ML-r2SCAN meta-GGA predicts that hexagonal MgPt5Sn3 in P63/mcm has a frequency of the highest phonon mode of 265 1/cm.

ML-r2SCAN meta-GGA gives monoclinic ClDyO4Se in P21/m a frequency of the highest phonon mode of 997 1/cm.

ML-r²SCAN+U+rVV10 predicts that Fe(NF3)2C2O4 in C2/c has a frequency of the highest phonon mode of 2053 1/cm.

ML-r²SCAN+U predicts that Fe3Ga7O13Cl in R3c has a frequency of the highest phonon mode of 734 1/cm.

ML-r2SCAN meta-GGA gives orthorhombic rubidium perchlorate a frequency of the highest phonon mode of 1196 1/cm.

ML-r2SCAN meta-GGA gives InAsF6 in R-3 a frequency of the highest phonon mode of 722 1/cm.

ML-r2SCAN meta-GGA predicts that tetragonal Ba2CuS4Y in I-42m has a frequency of the highest phonon mode of 342 1/cm.

ML-r²SCAN+rVV10 gives triclinic AsBi3Se7Sr in P-1 a frequency of the highest phonon mode of 264 1/cm.

ML-r2SCAN meta-GGA predicts that orthorhombic Al3Ba6Er2S18Sc3 in Cmc21 has a frequency of the highest phonon mode of 521 1/cm.

ML-r²SCAN+rVV10 gives monoclinic F6MnZr in P2/c a frequency of the highest phonon mode of 650 1/cm.

ML-r²SCAN+U predicts that double perovskite GdNbO6Sr2 has a frequency of the highest phonon mode of 771 1/cm.

ML-r2SCAN meta-GGA gives triclinic BeO7S2 in P-1 a frequency of the highest phonon mode of 1387 1/cm.

ML-r2SCAN meta-GGA gives cubic AgF6GaRb2 in Fm-3m a frequency of the highest phonon mode of 554 1/cm.

ML-r2SCAN meta-GGA gives tetragonal ScTa2 in P42/mnm a frequency of the highest phonon mode of 262 1/cm.

ML-r2SCAN meta-GGA predicts that rhombohedral O3PY in R3m has a frequency of the highest phonon mode of 996 1/cm.

ML-r²SCAN+rVV10 gives monoclinic InTe6Y3 in C2/m a frequency of the highest phonon mode of 200 1/cm.

ML-r2SCAN meta-GGA gives triclinic GdNbO11RhSr4 in P-1 a frequency of the highest phonon mode of 790 1/cm.

ML-r2SCAN meta-GGA gives Na4P2S6 in C2/m a frequency of the highest phonon mode of 620 1/cm.

ML-r2SCAN meta-GGA predicts that monoclinic Ba4Bi12Ce3HfO30 in C2/c has a frequency of the highest phonon mode of 692 1/cm.

ML-r2SCAN meta-GGA predicts that orthorhombic barium zincate in Pnma has a frequency of the highest phonon mode of 620 1/cm.

ML-r²SCAN+rVV10 gives monoclinic F10I6Rb6Sn5 in C2/m a frequency of the highest phonon mode of 493 1/cm.

ML-r2SCAN meta-GGA predicts that Ba2Sr4Ta2O11 in C2/c has a frequency of the highest phonon mode of 760 1/cm.

ML-r2SCAN meta-GGA gives monoclinic Cl2GdMo2O8Tb in C2/m a frequency of the highest phonon mode of 992 1/cm.

ML-r2SCAN meta-GGA predicts that tetragonal Ga4O12RaSb2 in I4/m has a frequency of the highest phonon mode of 763 1/cm.